# Values estimated by a neural network for possibly hypothetical materials (not simulated directly)

We ran ML-HSE06 on MgCdPdO₄ [P4₁22] and found that its formation energy is -1.31 eV per atom. When KSr₂IO₆ [R3̄] is calculated with ML-r2SCAN, the formation energy is -1.92 eV per atom. When LuZnAlO₄ [P2/m] is calculated with ML-HSE06, the formation energy is -2.84 eV per atom. We ran ML-r2SCAN on BaSr₃In₂ [P4mm] and found that its formation energy is -0.38 eV per atom. We ran ML-r2SCAN on CdP₅PbW₆N₅ [Imm2] and found that its formation energy is -0.46 eV per atom. We ran ML-r2SCAN+U on Mg₂Mn₃Co₂Ru₃O₁₆ [P1̄] and found that its formation energy is -1.72 eV per atom. We ran ML-r2SCAN on Ba₂Cl₃ [P2/m] and found that its formation energy is -2.71 eV per atom. We ran ML-r2SCAN+rVV10 on RbGaBr₄ [R3c] and found that its formation energy is -1.37 eV per atom. We ran ML-r2SCAN+U on MgAl₂O(PO₄)₂ [Pnma] and found that its formation energy is -2.95 eV per atom. We ran ML-r2SCAN on Ba2CdWO6 [C2/m] and found that its formation energy is -2.65 eV per atom. When Tl₂CrO₄ [Pnma] is calculated with ML-r2SCAN, the formation energy is -1.55 eV per atom. When KMo₂S₅ [C2/m] is calculated with ML-r2SCAN, the formation energy is -0.94 eV per atom. We ran ML-r2SCAN+U on CaYF₄ [Ibam] and found that its formation energy is -3.92 eV per atom. We ran ML-HSE06 on Na₂Ca₂TeC₂O₉ [R3̄] and found that its formation energy is -1.95 eV per atom. We ran ML-r2SCAN on YHf₄In₅ [P4/mmm] and found that its formation energy is -0.32 eV per atom. We ran ML-r2SCAN+rVV10 on Ta20Te3Se2S3 [Immm] and found that its formation energy is -0.42 eV per atom. When K₃ScAc₂S₆ [C2/m] is calculated with ML-r2SCAN+rVV10, the formation energy is -2.13 eV per atom. When MoNiRhCo [Pmmm] is calculated with ML-r2SCAN, the formation energy is 0.01 eV per atom. We ran ML-r2SCAN+rVV10 on Zr₃Sc₂Ti₆InGe₁₂ [P6₃/mmc] and found that its formation energy is -0.71 eV per atom. When Gd₂₀Ta₄Al₄Fe₁₁Ge₁₁ [Cm] is calculated with ML-r2SCAN, the formation energy is -0.46 eV per atom. We ran ML-r2SCAN+rVV10 on LaSm₂O₃N [P2₁/m] and found that its formation energy is -3.15 eV per atom. When Ba₃Sr₃Al₇Cu₉Ni₄ [P4/nmm] is calculated with ML-r2SCAN+rVV10, the formation energy is -0.26 eV per atom. When Mg₈Ag₆Ti [R3̄] is calculated with ML-r2SCAN, the formation energy is -0.10 eV per atom. When Zr₂TiGa₅AgPd [C2] is calculated with ML-r2SCAN, the formation energy is -0.52 eV per atom.